Estimates for ideal, clean interfaces

formula, method, remark, work of separation [J/m²]
Cr(110) deposited on ZnAl2O4(001), surrogate r²SCAN+rVV10, this method failed a lab check: a work of adhesion's change between two substrates, 1.58
orthorhombic PdSi(011) on cubic LaPd3(100), surrogate r²SCAN+rVV10, -, 3.49